Estimates for ideal, clean interfaces

| Compound | Method | Interfacial work of separation [J m-2] |
|---|---|---|
| ZnGeAs2(101) (I-42d)/Cu2ZnGeSe4(101) (I-42m) junction | ML-r²SCAN+rVV10 | 1.04 |
| Ta(110) (Im-3m)/LaMg3(111) (Fm-3m) junction | ML-r²SCAN+rVV10 | 2.52 |